Provenance: each value below was estimated by a machine-learned model emulating the named method, and none was calculated or measured. Some random noise has been added.

Modelling the Mg_Ge–Zn_Ge center in Ge with estimated DFT-HSE06, one finds that the binding energy (positive if they attract) (between neutral defects) is about 1.0 eV.
Note on the Co_i defect held at a vacancy with three Ga on neighbouring lattice sites in diamond-cubic Ge: interstitial binding energy (relative to the existing neutral cluster and a distant neutral interstitial, positive if bound) with estimated DFT-HSE06 is about 2.59 eV.
Within the estimated DFT-HSE06 approximation, the pair binding energy (neutral defects, positive means attraction) for the Sc-Zr pair (Sc_Si–Zr_i) in zinc blende Si0.5Ge0.5 (an ordered alloy) takes the value about 2.3 eV.
For the E_b (isolated defects minus complex) for neutral pair from neutral constituents for strontium at a substitutional site paired with cadmium at a substitutional site (SrGe–CdGe) in α-germanium, the estimated DFT-HSE06 value is about 1.6 eV.
